# Neural-network predictions for known or invented materials

crystal; space group; theory; remark; result
Sr2Co4Ga3Mn; Pbcn, No. 60; ML-DFT (r2SCAN); -; ħω_p (max) 2.5 eV
Ir(111) on Mo-ended Mo3Si(110) (A15 structure); -; ML-r²SCAN+rVV10; this method failed a lab check; interfacial work of adhesion (bounded above by 2γ of the metal) 5 J/m2